A machine-learned model estimated all of the following values to approximate the stated functional; they are not calculations or measurements. Some random noise has been added.

ML-predicted r2SCAN puts the interface segregation energy (referenced to the dopant inside the semiconductor, negative if the best interface site attracts it) for an interstitial S atom at the Si (001) face beneath a layer of a-Ba0.8La0.2O1.1 (remark: an idealized interface; a learned potential made the glass) at -2.0 eV.
With exchange and correlation described by ML-predicted r2SCAN, the bulk-to-interface transfer energy (dopant energy at the best interface site minus that in the semiconductor) for one Hf atom in an interstitial position at the buried interface of VN-covered Si (001) (remark: an idealized interface) is -3.4 eV.
For a-Ga2O3 on Ge (001) with one Sn atom in place of a host Ge atom at the interface (remark: an idealized interface; a learned potential made the glass), the ML-predicted r2SCAN dopant segregation energy is -0.38 eV.
The ML-predicted r2SCAN data give the segregation energy (final minus initial energy as the dopant leaves the semiconductor interior for the best interface site) for substitutional Sn at the interface of ErBi on Si (111) (remark: an idealized interface) as -0.3 eV.
The entry for Bi at a site normally held by Ge in the interfacial region of FeGe (FeSi type)/Ge (110) (remark: an idealized interface) records the ML-predicted r2SCAN minimum segregation energy (interface minus semiconductor interior, at the most favourable site) as -1.74 eV.
Within the ML-predicted r2SCAN approximation, the interface segregation energy (lowest-energy interface site minus semiconductor bulk site) for S on the Ge sublattice at the interface of Ge (110) with an overlayer of NiB (remark: an idealized interface) takes the value -2.42 eV.
